# Estimates from a network trained on simulations for materials that may not exist (not calculations)

Calculations on amorphous Fe-Ni alloy (34 at.% Ni, balance Fe) with ML-DFT (r2SCAN) (remark: a learned potential made the glass) yield a density of 8.06 g/cm3.
With ML-r2SCAN+rVV10, we obtain for a-S-As-Si (34 at.% As and 12 at.% Si, balance S) (remark: a learned potential made the glass) a density of 2.83 g/cm3.
With ML-r2SCAN+rVV10, we obtain for amorphous Hf49Al37Si14 oxide (remark: a learned potential made the glass) a density of 6.50 g/cm3.
Calculations on amorphous P48Y46H6 oxide with ML-r2SCAN+rVV10 (remark: a learned potential made the glass) yield a density of 3.92 g/cm3.
With ML-DFT (r2SCAN), we obtain for amorphous Co-Y-B-Si alloy (20 at.% Y, 12 at.% B and 11 at.% Si, balance Co) (remark: a learned potential made the glass) a density of 6.60 g/cm3.
Calculations on amorphous lanthanum germanium sodium oxide (La0.5Ge0.25Na0.25O1.375) with ML-r2SCAN+rVV10 (remark: a learned potential made the glass) yield a density of 5.28 g/cm3.
With ML-r2SCAN+rVV10, we obtain for a-Se-Ge-Te (36 at.% Ge and 23 at.% Te, balance Se) (remark: a learned potential made the glass) a density of 4.72 g/cm3.
With ML-r2SCAN+rVV10, we obtain for amorphous Ti59Al27Hf14 oxide (remark: a learned potential made the glass) a density of 4.68 g/cm3.
Calculations on amorphous silicon lanthanum boron oxide (Si0.42La0.33B0.25O1.71) with ML-r2SCAN+rVV10 (remark: a learned potential made the glass) yield a density of 3.92 g/cm3.
Calculations on a-SiWON (27.3 at.% Si, 9.1 at.% W, 26.7 at.% O and 36.9 at.% N) with ML-r2SCAN+rVV10 (remark: a learned potential made the glass) yield a density of 4.55 g/cm3.
With ML-r2SCAN+rVV10, we obtain for amorphous Ge14Fe7S79 (remark: a learned potential made the glass) a density of 2.49 g/cm3.
Calculations on a-HfTaON (31.2 at.% Hf, 5.1 at.% Ta, 40.8 at.% O and 22.9 at.% N) with ML-r2SCAN+rVV10 (remark: a learned potential made the glass) yield a density of 9.89 g/cm3.
With ML-r2SCAN+rVV10, we obtain for a-SiYON (30.5 at.% Si, 10.7 at.% Y, 22.3 at.% O and 36.5 at.% N) (remark: a learned potential made the glass) a density of 3.59 g/cm3.
Calculations on amorphous Fe-Co-B alloy (35 at.% Co and 21 at.% B, balance Fe) with ML-DFT (r2SCAN) (remark: a learned potential made the glass) yield a density of 7.76 g/cm3.
With ML-r2SCAN+rVV10, we obtain for amorphous tungsten silicon oxide (W0.82Si0.18O2.82) (remark: a learned potential made the glass) a density of 4.89 g/cm3.
With ML-DFT (r2SCAN), we obtain for a-Zr-N-W (30 at.% N and 25 at.% W, balance Zr) (remark: a learned potential made the glass) a density of 9.48 g/cm3.